Machine-learning estimates, not calculations

[surrogate DFT-HSE06] ZnO, Al_Zn–Li_i: binding energy (neutral defects, positive = bound) = -0.59 eV
[ML-DFT-HSE06] alpha-quartz SiO2 (P3221), As_Si–Na_i (remark: shallow levels aren't counted): ε(0/−2) − Ev = 7.19 eV
[ML-predicted DFT-HSE06] InGaZnO4 (P2/m), interstitial Cr next to interstitial Na, an ordered alloy (remark: shallow levels aren't counted): ε(+2/+1) − Ev = 2.39 eV
[ML-predicted DFT-HSE06] antiferrodistortive SrTiO3, Ca_Ti–Si_O (remark: shallow levels aren't counted): ε(+4/+2) − Ev = 1.85 eV